HfVN3 (space group C2/c) by ML-DFT (r2SCAN) → bulk modulus 150 GPa